Estimated by a model fitted to DFT

Within ML-estimated HSE06, the W_Al substitutional defect adjacent to Zn occupying one Al site in alpha-Al2O3 is found to have a neutral complex dissociation energy of 4.73 eV.

A vacant B site adjacent to As on the B sublattice in cubic BAs (F-43m) was studied in surrogate HSE06, where its binding energy (positive if they attract) (As_B(+2) + v_B(-1) → As_B–v_B(+1)) equals 1.64 eV.

Within estimated HSE06, a single H interstitial next to W occupying one Zn site in zinc-blende ZnS is found to have a binding energy (positive if they attract) (between neutral defects) of 1.81 eV.

The Cl_O-Sb_Hf complex in hafnon (HfSiO4) was studied in ML-predicted HSE06, where its stabilization energy of the pair in Cl_O(0) + Sb_Hf(-1) → Cl_O–Sb_Hf(-1) equals 1.36 eV.

Within estimated HSE06, the Hf_Si-Zn_Si complex in zircon (ZrSiO4) is found to have a neutral binding energy of 0.32 eV.

A nearest-neighbor pair of a K interstitial and substitutional N on the C sublattice in diamond (C) was studied in ML-estimated HSE06, where its defect-pair binding energy for N_C(+1) + K_i(+1) → N_C–K_i(+2) equals -1.07 eV.

Within ML-HSE06, Al on Sn's site next to interstitial Cr in romarchite (SnO) is found to have a binding energy (positive if they attract) (between neutral defects) of 1.27 eV.

Within ML-HSE06, the Al_W-K_W complex in 2H-WSe2 (P63/mmc) is found to have a binding energy (positive if they attract) (Fermi level at the valence band's top) of 1.75 eV.

Within ML-predicted HSE06, a complex of manganese replacing a zirconium atom and nitrogen substituting for oxygen in HfZrO4 (Pc) (an ordered alloy) is found to have a complex binding energy, Mn_Zr(0) + N_O(+2) → Mn_Zr–N_O(+2) of 1.72 eV.

Within ML-HSE06, Ni on Ge's site next to a vacancy of Ge in rutile GeO2 (P42/mnm) is found to have a binding energy when E_F lies at the conduction band's bottom of -1.92 eV.

Within ML-estimated HSE06, the Si_Ga-Cr_i complex in β-Ga2O3 is found to have a binding energy (positive if they attract) (Si_Ga(+1) + Cr_i(0) → Si_Ga–Cr_i(+1)) of 0.04 eV.

A nearest-neighbor pair of a nitrogen atom occupying a sulfur site and germanium at a tungsten site in 2H-WS2 (P63/mmc) was studied in ML-estimated HSE06, where its pair binding energy (Ge_W(-1) + N_S(-1) → Ge_W–N_S(-2)) equals -0.43 eV.

A nearest-neighbor pair of iodine substituting for fluorine and aluminum replacing a calcium atom in fluorite CaF2 was studied in ML-predicted HSE06, where its binding energy at E_F = mid-gap equals 1.39 eV.

Within ML-predicted HSE06, an O vacancy beside substitutional Li on the Sn sublattice in rutile SnO2 is found to have a fixed-charge binding energy (q = +2) of 1.5 eV.

Within estimated HSE06, a single Co interstitial and the Na_Sr substitutional defect on neighbouring sites in tetragonal SrTiO3 is found to have an energy lowering upon pairing, Na_Sr(-1) + Co_i(+3) → Na_Sr–Co_i(+2) of 0.46 eV.

Y on Ga's site next to interstitial K in zinc-blende GaAs was studied in ML-estimated HSE06, where its binding energy (positive if they attract) (Y_Ga(0) + K_i(+1) → Y_Ga–K_i(+1)) equals 0.12 eV.